Estimates, from a fitted model

# ML-estimated melting point [kelvins]; ML-estimated tensile modulus [GPa]; ML-estimated thermal conductivity [W/(m K)]
HoMg<sub>3</sub>B<sub>4</sub>W: 1800 205 18
sodium erbium bromide (Na<sub>3</sub>ErBr<sub>6</sub>): 870 21.4 0.75
elemental fluorine: 78 8.9 2.3
sodium calcium iodide (NaCaI<sub>3</sub>): 770 20.1 0.63
Cs2PLiS4: 970 19.5 0.75
K3PrF6: 1300 41.2 1.6
CBr<sub>5</sub>Cl: 260 10.2 0.9
rubidium cerium bromide (Rb<sub>3</sub>CeBr<sub>6</sub>): 940 17.3 0.65